Fe₅ScN₆ (C2, #5) by ML-r²SCAN => cohesive energy of the solid 5.06 eV atom⁻¹
C₆H₁₅F₄NS (P1̄, #2) by ML-r2SCAN+rVV10 => cohesive energy of the solid 3.94 eV atom⁻¹
LaZrPt (P4/mmm) by ML-r²SCAN => cohesive energy of the solid 5.99 eV atom⁻¹
TiIr₄Fe₃ (P4̄m2, #115) by ML-r²SCAN => cohesive energy of the solid 6.36 eV atom⁻¹
Sc₂Cd₆Te₆S₃ (Fmm2, #42) by ML-r²SCAN => cohesive energy of the solid 3.05 eV atom⁻¹
CaGa₅Si₃ (Cmcm, #63) by ML-r²SCAN => cohesive energy of the solid 3.51 eV atom⁻¹
WTaSi₂PSe (P4/nmm, #129) by ML-r²SCAN => cohesive energy of the solid 5.72 eV atom⁻¹
Ca₂PuSi₃Sb₂ (P4/nmm, #129) by ML-r²SCAN => cohesive energy of the solid 3.92 eV atom⁻¹
Ti₄Zn₃NiSb₇ (P4̄m2, #115) by ML-r²SCAN => cohesive energy of the solid 3.35 eV atom⁻¹
AgScS₂ (P3m1, #156) by ML-r²SCAN => cohesive energy of the solid 4.63 eV atom⁻¹
Y₃ErTi₄Cu₁₆ (R3̄m, #166) by ML-r²SCAN => cohesive energy of the solid 4.26 eV atom⁻¹
LaCrSe₃ (Pnma, #62) by ML-r²SCAN => cohesive energy of the solid 4.59 eV atom⁻¹
In₃HfAu₄ (R3̄m, #166) by ML-r²SCAN => cohesive energy of the solid 3.69 eV atom⁻¹
KCa₄Pd₁₅ (P4/mmm, #123) by ML-r²SCAN => cohesive energy of the solid 3.92 eV atom⁻¹
Cu₃Pt₃PaSe₈ (R3̄m, #166) by ML-r2SCAN+rVV10 => cohesive energy of the solid 4.54 eV atom⁻¹
Nd₆Tl₉Ni₆Pt₄ (R3̄, #148) by ML-r²SCAN => cohesive energy of the solid 4.15 eV atom⁻¹